Machine-learning estimates, not calculations

1. alpha-Al2O3 [R-3c], complex of a P_Al substitution and a F_i interstitial: surrogate HSE06 (remark: shallow levels aren't counted) -3/-5 level below the conduction band minimum 0.41 eV
2. SiC [F-43m], Co on interstitial sites [+1], 3C: ML-r2SCAN hopping barrier for long-range diffusion 2.76 eV
3. monoclinic HfO2, 0 state of Mn on interstitial sites: surrogate HSE06 migration barrier 2.67 eV
4. wurtzite AlN [P63mc], Ga_Al-Li_i complex: ML-HSE06 pair binding energy (Ga_Al(0) + Li_i(-1) → Ga_Al–Li_i(-1)) 0.59 eV
5. Hf0.5Zr0.5O2 in hafnia's polar orthorhombic form, with Hf and Zr in alternate (001) planes, Si_Zr substitution beside substitutional Sc on the Hf sublattice: surrogate HSE06 binding energy when E_F lies at mid-gap 0.2 eV
6. MgO [Fm-3m], single Ba atom replacing Mg adjacent to one Cr atom in an interstitial position: estimated HSE06 binding energy associated with Ba_Mg(0) + Cr_i(+2) → Ba_Mg–Cr_i(+2) 0.2 eV
7. zinc-blende GaSb, As atom occupying a Ga site paired with a W_Ga substitution: ML-HSE06 neutral binding energy 0.25 eV
8. tungstenite (WS2) [P63/mmc], substitutional gallium on the tungsten sublattice next to a missing sulfur atom: surrogate HSE06 energy lowering upon pairing, Ga_W(-3) + v_S(0) → Ga_W–v_S(-3) 0.46 eV
9. monoclinic ZrO2, S on O's site next to interstitial F: surrogate HSE06 (remark: shallow levels aren't counted) thermodynamic +6/+5 level above the valence band 0.33 eV
10. ZnO [P63mc], B atom at an interstitial site [+1], wurtzite: surrogate r2SCAN diffusion barrier 1.09 eV
11. zinc-blende CdTe, Ti on Cd's site next to a vacancy of Te: ML-estimated HSE06 fixed-charge binding energy (q = +3) -0.42 eV
12. 2H-MoS2 [P63/mmc], interstitial Mn beside Sn in place of one Mo atom: ML-estimated HSE06 fixed-charge binding energy for Sn_Mo(-2) + Mn_i(+2) → Sn_Mo–Mn_i(0) 1.99 eV
13. TiC, Ge_Ti–V_Ti pair, rock-salt: ML-estimated r2SCAN migration energy 4.76 eV
14. Nb [Im-3m], Nb-site Ru with an adjacent Nb vacancy, bcc: estimated r2SCAN migration energy 1.58 eV
15. hexagonal La2O3, Cd on the La sublattice paired with a single C atom replacing La at nearest-neighbour distance: estimated HSE06 (remark: shallow levels aren't counted) energy of the +2/+1 transition above the valence band top 0.72 eV
16. zinc-blende GaAs [F-43m], B on Ga's site next to C on Ga's site: surrogate HSE06 charge-conserving binding energy for B_Ga(0) + C_Ga(0) → B_Ga–C_Ga(0) 0 eV
17. rhombohedral YOF, Sn atom at an interstitial site carrying total charge +4: estimated r2SCAN kinetic barrier to long-range diffusion 2.44 eV
18. cubic In2O3, 1NN complex of W on the In sublattice with the W_In substitutional defect: surrogate HSE06 stabilization energy of the pair in W_In(+3) + W_In(+3) → W_In–W_In(+6) -2.49 eV
19. GaN, interstitial Ni in charge state +1, wurtzite: estimated r2SCAN long-range migration barrier 0.82 eV
20. cubic BAs [F-43m], Hf_B-O_As pair: ML-HSE06 (remark: shallow levels aren't counted) ε(+1/0) measured down from the conduction band edge 1.24 eV
21. beta-Si3N4, complex of an O atom occupying a N site and Sc replacing a Si atom: ML-predicted HSE06 (remark: shallow levels aren't counted) ε(-2/-4) referenced to the valence band edge 5.72 eV
22. ZrSiO4 [I41/amd], nearest-neighbour pair of a single Ti atom replacing Zr and the Al_Zr substitutional defect: ML-estimated HSE06 (remark: shallow levels aren't counted) transition level for +1/0 relative to the VBM 0.37 eV
23. α-quartz SiO2, Si monovacancy adjacent to an extra F atom between lattice sites: ML-estimated HSE06 binding energy (positive if they attract) (v_Si(0) + F_i(+1) → v_Si–F_i(+1)) 2.89 eV
24. silicon, nearest-neighbor pair of an extra, interstitial Si atom and interstitial Cu: surrogate HSE06 equilibrium binding energy at mid-gap 0.8 eV
25. LaAlO3 [R-3c], mobile interstitial Pd, q = 0, rhombohedral: surrogate r2SCAN energy barrier for diffusion (excluding formation) 1.06 eV
26. SrTiO3 [I4/mcm], vacancy-mediated As diffusion, tetragonal, on O's site, paired with a vacancy of O, charge -1: ML-HSE06 energy barrier for diffusion (excluding formation) 2.49 eV
27. GeO2 [P42/mnm], Ca in interstitial configuration in charge state +2, rutile: surrogate r2SCAN hopping barrier for long-range diffusion 0.4 eV
28. BN [P63/mmc], vacancy-mediated Br diffusion, hexagonal, on N's site, paired with a vacancy of N, charge +1: ML-predicted r2SCAN long-range migration barrier 5.57 eV
29. cubic Y2O3, one Li atom in place of a host Y atom in the first coordination shell of Sn occupying one Y site: ML-predicted HSE06 fixed-charge binding energy (q = +1) 0.66 eV
30. cubic diamond (C), Mo_C-Sn_C pair: ML-estimated HSE06 (remark: shallow levels aren't counted) ε(+1/0) above the valence band maximum 3.06 eV
31. zinc-blende SiGe, Sb on Si's site next to interstitial N, an ordered alloy: surrogate HSE06 binding energy (positive if they attract) (Sb_Si(+1) + N_i(0) → Sb_Si–N_i(+1)) 0.12 eV
32. fluorite CaF2, Ta on Ca's site next to interstitial Co: surrogate HSE06 binding energy for all-neutral constituents 1.26 eV